At the ML-r2SCAN+rVV10 level, Tl₂Ti₂AcCs₅Br₁₈ (space group No. 146) shows an electron effective mass of 10.5 mₑ.

According to ML-r2SCAN+U, Zr4Ti2FeAsO11 (space group Cm) has an electron effective mass of 4.3 mₑ.

At the ML-r2SCAN+U level, Pu(OH)2Br (space group I41/acd) shows an electron effective mass of 17.1 mₑ.

At the ML-r2SCAN level, CoFeTaTiAs₂ (space group No. 2) shows an electron effective mass of 1.77 mₑ.

At the ML-r2SCAN level, Ga₂NaP₅O₁₆ (space group No. 7) shows an electron effective mass of 0.54 mₑ.

At the ML-r2SCAN+rVV10 level, ZnN₂H₆Se₄ (space group No. 4) shows an electron effective mass of 0.65 mₑ.

According to ML-r2SCAN+U, NpCaBr₆ (space group No. 163) has an electron effective mass of 23.8 mₑ.

At the ML-r2SCAN level, GaNa₅Ge₂ (space group No. 11) shows an electron effective mass of 0.234 mₑ.

According to ML-r2SCAN+rVV10, C₁₃H₁₀Br₂N₂ (space group No. 15) has an electron effective mass of 5.1 mₑ.

According to ML-r2SCAN, IrSrSiO₆ (space group No. 149) has an electron effective mass of 3.1 mₑ.

At the ML-HSE06 with spin-orbit coupling where it matters, over all directions level, AlIn₂LaSe₆ (space group No. 15) shows an electron effective mass of 0.50 mₑ.

According to ML-r2SCAN, TiAgNa₂Cl₆ (space group No. 163) has an electron effective mass of 13.2 mₑ.